Q: What does ML-HSE06 hybrid DFT give for a (001)-oriented Mo₆TmY₂Cs₃O₂₄ surface (P1̄) (from the bulk band edges) (remark: 4f levels left out)?
A: The E_vac − E_VBM is 7.3 eV.

Task: estimate the ML-r2SCAN+rVV10 result for P42/n Zr3Si(100) on Fm-3m Cu(100), fit 4 (remark: this method failed a lab check).
Answer: work of separation 3.3 J/m2

Q: What does ML-r2SCAN meta-GGA give for the Fe₃Ta–amorphous Al₂O₃ interface, interfacial oxygen 2 nm⁻² (remark: a learned potential made the glass; this method failed a lab check)?
A: The metal gate effective work function is 4.3 eV.

Task: estimate the ML-r2SCAN+rVV10 result for P₁₁H₁₅Br₅O₃S (P2₁).
Answer: hole effective mass mh* 8 m₀

Task: estimate the ML-r2SCAN meta-GGA result for the α-Ga₂O₃ (0001)/ZrNi₃ interface.
Answer: interfacial energy -1.3 J/m2

Q: What does ML-r2SCAN meta-GGA give for AgSO₆As (P2₁2₁2₁)?
A: The hole effective mass mh* is 10 m₀.

Task: estimate the ML-HSE06 hybrid DFT result for calcium orthosilicate (C2/m).
Answer: estimated band gap 5.7 eV

Task: estimate the ML-r2SCAN with HSE06 band edges result for the α-Ga₂O₃ (0001)/ZrRh₃ interface (remark: this method failed a lab check).
Answer: φBn 0.5 eV

Q: What does ML-HSE06+D3 give for Ga₁₁Sc₁₂AsS₃₆ (Pm)?
A: The formation energy per atom is -1.4 eV/atom.

Task: estimate the ML-r2SCAN meta-GGA result for glassy hafnium niobium aluminum tungsten oxide (Nb/(Hf+Nb+Al+W) = 0.15, Al/(Hf+Nb+Al+W) = 0.13, W/(Hf+Nb+Al+W) = 0.11) (remark: a learned potential made the glass).
Answer: total dielectric constant (electronic + ionic) 17

Q: What does ML-r2SCAN meta-GGA give for the (001) surface of Hf5C3Bi2 (I4/mmm)?
A: The work function is 4.3 eV.

Task: estimate the ML-r2SCAN meta-GGA result for La3Zn2Al4 (C2/m).
Answer: estimated band gap 0.0 eV